Learned estimates of DFT results for known or invented materials (not simulated directly).

| crystal | symmetry | system | theory | result |
|---|---|---|---|---|
| (100) monoclinic Ni9Sc2O13 surface | #12 | - | ML-RPBE | E_ads(Cl) from RPBE -0.15 eV |
| La2Rh4Bi3 | Cmce | (110) surface | an ML model of the study of adsorption in HSE06 (starting from r2SCAN's structures) | hydrogen adsorption energy calculated with the HSE06 hybrid functional -0.73 eV |
| (100) monoclinic Ag18CdMg27GeSb26 surface | #5 | - | an ML model of the study of adsorption in HSE06 (starting from r2SCAN's structures) | nitrogen adsorption energy calculated with the HSE06 hybrid functional 0.97 eV |
| LaYO3 | Pnma | (100) surface | ML-DFT-r2SCAN | r2SCAN-calculated oxygen adsorption energy ΔE_O 1.37 eV |
| (201) monoclinic Pd3Ga8ZnZr24 surface | #8 | - | ML-DFT-r2SCAN | r2SCAN-calculated fluorine adsorption energy ΔE_F -3.06 eV |
| (011) orthorhombic Sc3Ca2Ge4 surface | #57 | - | an ML model of the study of adsorption in HSE06+D4 (starting from r2SCAN's structures) | ΔE_ads(OH) at the HSE06-D4 level -2.53 eV |
| (111) tetragonal NiV surface | #129 | - | ML-DFT-r2SCAN | r2SCAN-calculated hydrogen adsorption energy ΔE_H -0.96 eV |
| Sr6RhSb2 | P-62m | (10-10) surface | ML-RPBE | E_ads(N) from RPBE -0.52 eV |
| (110) tetragonal Ru3WTa4 surface | #139 | - | an ML model of the study of adsorption in HSE06+D4 (starting from r2SCAN+rVV10's structures) | adsorption energy of oxygen from HSE06 with the D4 dispersion correction -2.38 eV |
| (001) tetragonal Pt6Sn2Rh4Co3 surface | #139 | - | ML-RPBE | E_ads(C) from RPBE 3.13 eV |
| (001) tetragonal Al2Y2Pm surface | #139 | - | ML-DFT-r2SCAN | r2SCAN-calculated nitrogen adsorption energy ΔE_N -2.40 eV |
| Cu5Pb2S7 | C2 | (112) surface | ML-RPBE | E_ads(N) from RPBE 1.78 eV |
| CuInGa3 | P21/m | (10-2) surface | ML-DFT-r2SCAN | r2SCAN-calculated hydrogen adsorption energy ΔE_H 0.25 eV |
| (112) tetragonal SnCo3Sc4 surface | #123 | - | ML-RPBE | NH2 adsorption energy (RPBE) -1.26 eV |
| (110) tetragonal In4Ni5Si surface | #123 | - | ML-RPBE | E_ads(H) from RPBE -0.26 eV |
| (001) monoclinic Ni3Si4 surface | #12 | - | ML-RPBE | E_ads(H) from RPBE -0.27 eV |
| LaCr2Ge2 | P4/m | (111) surface | ML-RPBE | E_ads(N) from RPBE -0.57 eV |
| BaGeO | Cmcm | (130) surface | an ML model of the study of adsorption in HSE06+D4 (starting from r2SCAN's structures) | adsorption energy of fluorine from HSE06 with the D4 dispersion correction -1.94 eV |
| (211) tetragonal Ga2Pd3 surface | #127 | - | ML-DFT-r2SCAN | r2SCAN-calculated fluorine adsorption energy ΔE_F -0.65 eV |
| (113) monoclinic Au10Ag2Zn21Ta3 surface | #12 | - | ML-DFT-r2SCAN | r2SCAN-calculated hydrogen adsorption energy ΔE_H -0.47 eV |
| (001) tetragonal Ga2SmP2 surface | #139 | - | ML-RPBE | E_ads(O) from RPBE -0.17 eV |
| (0001) hexagonal YMn2C surface | #194 | - | ML-RPBE | E_ads(H) from RPBE -0.89 eV |
| (10-11) trigonal CoPo2 surface | #164 | - | an ML model of the study of adsorption in HSE06 (starting from r2SCAN's structures) | oxygen adsorption energy calculated with the HSE06 hybrid functional 1.79 eV |
| (110) tetragonal Si4H14C4SN4 surface | #76 | - | an ML model of the study of adsorption in HSE06+D4 (starting from r2SCAN's structures) | adsorption energy of oxygen from HSE06 with the D4 dispersion correction 1.13 eV |
| (01-12) rhombohedral Pb5S6 surface | #166 | - | ML-RPBE | E_ads(O) from RPBE 1.59 eV |
| Rh5Pt2 | I4/mmm | (001) surface | an ML model of the study of adsorption in HSE06+D4 (starting from r2SCAN's structures) | adsorption energy of nitrogen from HSE06 with the D4 dispersion correction 0.07 eV |
| (110) tetragonal MgPd2LiTe2 surface | #115 | - | ML-RPBE | E_ads(H) from RPBE 0.10 eV |
| (001) tetragonal Co2BaP2 surface | #139 | - | ML-RPBE | E_ads(H) from RPBE -0.10 eV |
| Zr31VN32 | Pm-3m | (110) surface | an ML model of the study of adsorption in HSE06 (starting from r2SCAN's structures) | nitrogen adsorption energy calculated with the HSE06 hybrid functional -0.54 eV |
| Nb2Ca | Pnma | (011) surface | an ML model of the study of adsorption in HSE06+D4 (starting from r2SCAN+rVV10's structures) | adsorption energy of sulfur from HSE06 with the D4 dispersion correction -3.64 eV |
| (107) orthorhombic RhLuGe2 surface | #71 | - | ML-DFT-r2SCAN | r2SCAN-calculated sulfur adsorption energy ΔE_S -2.06 eV |
| (051) orthorhombic GaBa3N3 surface | #44 | - | an ML model of the study of adsorption in HSE06+D4 (starting from r2SCAN+rVV10's structures) | adsorption energy of sulfur from HSE06 with the D4 dispersion correction -2.25 eV |